Machine-learning estimates, not calculations

{"compound": "hexagonal TaB₂(101̄1) on a tetragonal Mo₃B₂(201) substrate", "method": "ML-r2SCAN+rVV10", "work per unit area to separate the interface into two free surfaces [J/m^2]": 4.4}
{"compound": "cubic ScPt(111) on a cubic VIr₃(111) substrate", "method": "ML-r2SCAN+rVV10", "work per unit area to separate the interface into two free surfaces [J/m^2]": 3.8}
{"compound": "cubic LuMg(110) on a tetragonal Ba₃SiO₅(110) substrate", "method": "ML-r2SCAN+rVV10", "remark": "this method failed a lab check: work of separation", "work per unit area to separate the interface into two free surfaces [J/m^2]": 1.6}
{"compound": "P-6m2 MoP(10-11) on Fm-3m BaSe(100)", "method": "ML-r2SCAN+rVV10", "remark": "this method failed a lab check: work of separation", "work per unit area to separate the interface into two free surfaces [J/m^2]": 1}
{"compound": "cubic ZrN(100) on a cubic LuRh₂(100) substrate", "method": "ML-r2SCAN+rVV10", "work per unit area to separate the interface into two free surfaces [J/m^2]": 2.9}
{"compound": "Ce(001)/TiB(101) stack", "method": "ML-r2SCAN+rVV10", "remark": "this method has passed no lab check, and failed one on pairs that react", "reversible work per unit area to separate the interface into two free surfaces [J/m^2]": 3.4}
{"compound": "tetragonal Cu₂ZnGeSe₄(101) on a rhombohedral NaTmS₂(0001) substrate", "method": "ML-r2SCAN+rVV10", "work per unit area to separate the interface into two free surfaces [J/m^2]": 0.4}
{"compound": "cubic Ca(111) on a trigonal ThCu₂P₂(0001) substrate", "method": "ML-r2SCAN+rVV10", "remark": "this method failed a lab check: work of separation", "work per unit area to separate the interface into two free surfaces [J/m^2]": 2.4}
{"compound": "P4/nmm PbClF(001) on Ima2 Sr2In2O5(100)", "method": "ML-r2SCAN+rVV10", "work per unit area to separate the interface into two free surfaces [J/m^2]": 0.9}
{"compound": "cubic Ni₃Si(111) on a cubic LaPd₃(111) substrate", "method": "ML-r2SCAN+rVV10", "work per unit area to separate the interface into two free surfaces [J/m^2]": 3.1}
{"compound": "tetragonal Hf₅Te₄(110) on a hexagonal YCo₅(101̄0) substrate", "method": "ML-r2SCAN+rVV10", "work per unit area to separate the interface into two free surfaces [J/m^2]": 2.6}
{"compound": "orthorhombic Ga(001) on an orthorhombic CuSe₂(010) substrate", "method": "ML-r2SCAN+rVV10", "work per unit area to separate the interface into two free surfaces [J/m^2]": 1}
{"compound": "cubic RuS₂(100) on a cubic ZnSe(100) substrate", "method": "ML-r2SCAN+rVV10", "work per unit area to separate the interface into two free surfaces [J/m^2]": 1.1}
{"compound": "Hf(0001)/CdF₂(110) stack", "method": "ML-r2SCAN+rVV10", "remark": "this method failed a lab check: a work of adhesion's change between two substrates", "reversible work per unit area to separate the interface into two free surfaces [J/m^2]": 3.1}
{"compound": "Nb(110)/ZrSi(111) stack", "method": "ML-r2SCAN+rVV10", "remark": "this method has passed no lab check, and failed one on pairs that react", "reversible work per unit area to separate the interface into two free surfaces [J/m^2]": 3.8}
{"compound": "trigonal Ba₃MgNb₂O₉(011̄1) on a tetragonal CoF₂(100) substrate", "method": "ML-r2SCAN+rVV10", "work per unit area to separate the interface into two free surfaces [J/m^2]": 0.8}
{"compound": "trigonal IrGe₄(101̄1) on a trigonal Sc₂C(0001) substrate", "method": "ML-r2SCAN+rVV10", "work per unit area to separate the interface into two free surfaces [J/m^2]": 2.9}
{"compound": "Pd(001)/Na₂O(110) stack", "method": "ML-r2SCAN+rVV10", "remark": "this method failed a lab check: a work of adhesion's change between two substrates", "reversible work per unit area to separate the interface into two free surfaces [J/m^2]": 1.5}
{"compound": "I4/mcm W2B(211) on P63/mmc LiO(10-10)", "method": "ML-r2SCAN+rVV10", "remark": "this method failed a lab check: work of separation", "work per unit area to separate the interface into two free surfaces [J/m^2]": 2.8}
{"compound": "Pm-3m VIr3(111) on P63/mmc Er(10-10)", "method": "ML-r2SCAN+rVV10", "work per unit area to separate the interface into two free surfaces [J/m^2]": 4.3}
{"compound": "tetragonal AgInS₂(101) on a cubic GaSb(100) substrate", "method": "ML-r2SCAN+rVV10", "work per unit area to separate the interface into two free surfaces [J/m^2]": 0.8}
{"compound": "R-3m PdCoO2(01-12) on P4/nmm Ta2Se(001)", "method": "ML-r2SCAN+rVV10", "work per unit area to separate the interface into two free surfaces [J/m^2]": 0.7}
{"compound": "cubic Cu₃TaSe₄(110) on a monoclinic La₂Si₂O₇(011) substrate", "method": "ML-r2SCAN+rVV10", "work per unit area to separate the interface into two free surfaces [J/m^2]": 0.9}
{"compound": "monoclinic Ni₃Sn₄(201̄) on a hexagonal Cd(101̄1) substrate", "method": "ML-r2SCAN+rVV10", "work per unit area to separate the interface into two free surfaces [J/m^2]": 1.7}